Estimated by a model fitted to DFT

1. interface between Au(001) and Mo₂B(101): estimated r²SCAN+rVV10 (remark: this method has passed no lab check, and failed one on pairs that react) ideal work of separation 3.4 J/m2
2. I4/mcm Mo5Si3(101) on Immm Na2PtO2(011): estimated r²SCAN+rVV10 (remark: this method failed a lab check: work of separation) ideal work of separation 1.6 J/m2